ML-DFT (r2SCAN) gives NiIn2Se4 (I-42m) an electronic permittivity of 7.79.
ML-RPBE gives the (0001) surface of Sn$_9$Ta$_6$OTe$_2$ (R-3m) an adsorption energy of H by RPBE of -0.05 eV.
ML-r²SCAN+D3 predicts that glassy Ca$_{75}$Ge$_{25}$ (remark: a learned potential made the glass) has a formation energy of -1.23 eV/atom.
ML-r²SCAN with HSE06 band edges gives TiAl3 on AlN(10-10) (remark: this method failed a lab check) an electron barrier of 2.45 eV.
ML-r²SCAN+D4 predicts that As$_4$Te$_2$O (R-3m) has a formation energy of -0.15 eV/atom.
ML-r²SCAN+rVV10 predicts that Fm-3m TbAs(100) on Pm-3m Cu3Au(100) (remark: this method failed a lab check) has a work of separation of 2.06 J/m².
ML-DFT (r2SCAN) predicts that CsY$_2$Ni$_4$P$_4$O$_2$ (I4/mmm) has a shear modulus of 41.5 GPa.
ML-DFT (r2SCAN) predicts that a dilute Al solute in Hf (P63/mmc) has a heat of solution from its element of -0.63 eV.
ML-DFT (r2SCAN) predicts that the (112) surface of TiNi$_6$In (P4/mmm) has a surface energy of 2.01 J/m2.
ML-r²SCAN+rVV10 predicts that monolayer antimonene on HfSiS has a unrelaxed work of separation of 0.28 J/m².
an ML model of the study of a defect (r²SCAN+rVV10, against HSE06's band edges) gives H in an interstitial position in ordered In$_{0.875}$Al$_{0.125}$As (F-43m) (remark: further charges may be stable) a defect's formation energy in mid-gap, under the growth that favours it of 1.59 eV.
ML-r²SCAN+rVV10 with HSE06 band edges gives Cd-site Al in HgCd$_2$Se$_2$S (Cmc2$_1$) (remark: further charges may be stable) a transition level above valence band (+1/0) of 1.19 eV.
ML-DFT (r2SCAN) predicts that La$_8$Zn$_5$Ag (I-4) has a plasma frequency of 1.64 eV.
ML-r²SCAN with HSE06 band edges gives YIr on Si(001) (remark: this method failed a lab check) an electron barrier of 0.22 eV.
ML-r²SCAN+rVV10 gives amorphous Si84Al8S8 oxide (remark: a learned potential made the glass) a Young's modulus of 67 GPa.
ML-r²SCAN+rVV10 predicts that CaSn$_2$Te$_3$ (Immm) has a bulk modulus of 44.5 GPa.
ML-r²SCAN+rVV10 with HSE06 band edges gives P-6m2 GaSe(0001) on P-4m2 InGaAs2(100) [zincblende (110)] a valence offset (film less substrate) of -0.55 eV.
ML-DFT (r2SCAN) gives CaLa6Cu15Si10 (Fm-3m) a shear modulus of 53 GPa.
ML-r²SCAN+U predicts that the (001) surface of V$_5$O$_8$ (C2/m) (from the bulk band edges) has an ionization energy of 4.62 eV.
ML-r²SCAN+rVV10 gives B$_{31}$C$_5$N$_{64}$ glass (at.%, ρ = 3.114 g/cm³) (remark: a learned potential made the glass) a formation energy of -0.61 eV/atom.
ML-r²SCAN+rVV10 with HSE06 band edges predicts that a Cr (110) contact to 1L-SnSe$_2$ (remark: this method failed a lab check) has an electron barrier of 0.53 eV.
ML-r²SCAN+rVV10 predicts that Ag$_4$Ga$_3$Te$_{93}$ glass (at.%) (remark: a learned potential made the glass) has a Young's modulus of 21.4 GPa.
an ML model of a dielectric-dependent hybrid with spin–orbit coupling gives NaTaO3/SrZrO3 on SrTiO3(001) (remark: this method failed a lab check) an electron barrier from the first layer into the second of 1.39 eV.
ML-DFT-PBEsol predicts that the (10-12) surface of Sm$_3$MnSb$_5$ (P6$_3$/mcm) has a surface energy of 0.79 J/m2.